| formula | functional | remark | conduction band discontinuity (barrier for electrons) [eV] |
|---|---|---|---|
| a-Sn$_{0.8}$Hf$_{0.2}$O$_{1.22}$N$_{0.52}$/4H-SiC interface | ML-r2SCAN with hybrid band edges | a learned potential made the glass; this method failed a lab check | -1.41 |
| a-Al$_{0.6}$Si$_{0.4}$O$_{1.7}$/ML WSe$_{2}$ interface | ML-r2SCAN with hybrid band edges | a learned potential made the glass; this method failed a lab check | 1.60 |